| compound | method | remark | electron barrier from the first layer into the second [eV] |
|---|---|---|---|
| LaScO3/Ba0.5Pb0.5Hf0.25Ti0.75O3 heterojunction, (001) orientation, at the in-plane lattice constant of LaAl0.25Sc0.75O3 | an ML model of a dielectric-dependent hybrid+SOC | this method failed a lab check | -2.8 |
| La0.5Y0.5ScO3/YSc0.25In0.75O3 on LSAT(001) | an ML model of a dielectric-dependent hybrid+SOC | this method failed a lab check | -0.8 |
| NaTa0.25Sb0.75O3/AgTaO3 on NdScO3(001) | an ML model of a dielectric-dependent hybrid+SOC | this method failed a lab check | 0.6 |
| NaTaO3/SrTiO3 heterojunction, (001) orientation, at the in-plane lattice constant of LaAl0.5Ga0.5O3 | an ML model of a dielectric-dependent hybrid+SOC | this method failed a lab check | -0.3 |
| β-Al0.25In0.25Ga1.5O3/β-(AlxGa1−x)2O3 (x = 0.75) heterojunction, (−201) orientation, at the in-plane lattice constant of β-Al0.75Ga1.25O3 | an ML model of a dielectric-dependent hybrid+SOC | this method failed a lab check | 1.2 |
| β-Ga2O3/β-AlIn0.25Ga0.75O3 on β-AlGaO3(−201) | an ML model of a dielectric-dependent hybrid+SOC | this method failed a lab check | 0.6 |
| β-Al0.75In0.5Ga0.75O3/β-Al0.25In0.5Ga1.25O3 heterojunction, (−201) orientation, at the in-plane lattice constant of β-Ga2O3 | an ML model of a dielectric-dependent hybrid+SOC | this method failed a lab check | -0.2 |
| LaAl0.25Y0.75O3/BaSnO3 on NdScO3(001) | an ML model of a dielectric-dependent hybrid+SOC | this method failed a lab check | -3.8 |
| KxNa1−xTaO3 (x = 0.5)/CaZrO3 heterojunction, (001) orientation, at the in-plane lattice constant of AgNbO3 | an ML model of a dielectric-dependent hybrid+SOC | this method failed a lab check | 2.1 |
| β-Al1.25In0.25Ga0.5O3/β-Al1.25In0.5Ga0.25O3 heterojunction, (010) orientation, at the in-plane lattice constant of β-In0.25Ga1.75O3 | an ML model of a dielectric-dependent hybrid+SOC | this method failed a lab check | -0.3 |
| SrxPb1−xTiO3 (x = 0.5)/NaSbO3 heterojunction, (001) orientation, at the in-plane lattice constant of CaHfO3 | an ML model of a dielectric-dependent hybrid+SOC | this method failed a lab check | -1.3 |
| Ba0.5Sr0.5Sn0.5Ti0.5O3/KNbO3 heterojunction, (001) orientation, at the in-plane lattice constant of LaScO3 | an ML model of a dielectric-dependent hybrid+SOC | this method failed a lab check | -1.8 |
| KTaxNb1−xO3 (x = 0.5)/NaSbO3 heterojunction, (001) orientation, at the in-plane lattice constant of BaTiO3 | an ML model of a dielectric-dependent hybrid+SOC | this method failed a lab check | -1.0 |
| Ba0.5Ca0.5Zr0.75Hf0.25O3/KNb0.75Sb0.25O3 on KNbO3(001) | an ML model of a dielectric-dependent hybrid+SOC | this method failed a lab check | -2.3 |
| β-AlxIn1−xGaO3 (x = 0.5)/β-(AlxGa1−x)2O3 (x = 0.125) heterojunction, (010) orientation, at the in-plane lattice constant of β-Al0.75In0.25GaO3 | an ML model of a dielectric-dependent hybrid+SOC | this method failed a lab check | 0.4 |
| AgNbO3/PbTiO3 heterojunction, (001) orientation, at the in-plane lattice constant of Ca0.5Pb0.5Zr0.5Ge0.5O3 | an ML model of a dielectric-dependent hybrid+SOC | this method failed a lab check | 0.5 |